# Values estimated by a neural network for materials that may not exist

When Ti2GeO6 (I41/amd, no. 141) is calculated with ML-r2SCAN+rVV10, the shear modulus G is 73 GPa.